Estimates for ideal, clean interfaces

Q: What does ML-estimated r2SCAN+rVV10 give for the Ti2O3(11-20)/Y4C5(010) interface?
A: The work of separation (WoS) is 2.02 J/m^2.

Task: estimate the ML-estimated r2SCAN+rVV10 result for the Pt2Si(101)/Pd7Se4(010) interface.
Answer: work of separation (WoS) 2.32 J/m^2

Q: What does ML-estimated r2SCAN+rVV10 give for the Ni2Ge(100)/HoHg(100) interface?
A: The work of separation (WoS) is 3.52 J/m^2.

Q: What does ML-estimated r2SCAN+rVV10 give for P63/mmc Zr(10-10) on Pmc21 AlGaN2(010) [wurtzite (10-10)] (remark: this method failed a lab check: work of separation)?
A: The work of separation (WoS) is 3.88 J/m^2.

Q: What does ML-estimated r2SCAN+rVV10 give for P63/mmc Nb4AlC3(0001) on Pnma Ir2Si(001)?
A: The work of separation (WoS) is 5 J/m^2.

Q: What does ML-estimated r2SCAN+rVV10 give for the WSi2(001)/ScB12(100) interface?
A: The work of separation (WoS) is 3.29 J/m^2.

Q: What does ML-estimated r2SCAN+rVV10 give for the Hf2Te(001)/SrHg(110) interface?
A: The work of separation (WoS) is 1.09 J/m^2.

Task: estimate the ML-estimated r2SCAN+rVV10 result for the Y2C(10-14)/DyH2(110) interface.
Answer: work of separation (WoS) 1.59 J/m^2